Estimates, from a fitted model

Columns: ML-estimated volume modulus [gigapascals]; ML-estimated Debye temperature [kelvins]; ML-estimated melting temperature [kelvin]
Fe0.5Sn1.5 [Pm-3m] 78, 261, 913
FeKN3O3Ru6 178, 375, 1441
Tb2Ge2Te7 32.6, 174, 1139
Sr2MgC2O7 77, 444, 1426
LiSc0.99Al0.01F4 75, 494, 1108
BaAs 35.8, 198, 1488
Zn(NO3)2 27.1, 280, 555
V2Se2O11 39.0, 396, 727
Sb6Hg2 [P21/c] 40.0, 148, 566
Mn3RhN4 178, 478, 1624
Sc2Zn9As8 66, 297, 1384
La4Se7O 68, 243, 1683
YPd3B 151, 285, 1560
Re1.2I0.8Bi4O13 57, 243, 1001
SnTe2 29.0, 153, 842
K2IrO3 58, 271, 1196
CaP2 [Pa-3] 51, 399, 1380
TeWC2 67, 252, 1683
Mg0.4Mn0.6Cr2O4 198, 583, 2262
VInCo2 175, 381, 1572
MnNb3Se10 43.9, 210, 1223
BaCe0.94Y0.06O2.925 107, 367, 2199
YFe3P2 [P63/m] 151, 490, 1692
Ni0.1Mg0.9O 161, 897, 2558
Fe(PCS)2 30.9, 334, 837
Ca2Cu3(CrO)2 89, 338, 1452
PrCu4P12 91, 455, 1235
TbMnB4 197, 759, 2358
IN 10.0, 120, 346
RbPdCl3 [P6522] 18.0, 162, 703
CaIn4O7 155, 405, 2013
KGe2BiO6 54, 320, 1210